Surrogate-model predictions

P63/mmc Os(10-10) on Pm-3m NiAl(110) | ML-estimated r2SCAN+rVV10 | work of separation 4.4 J/m²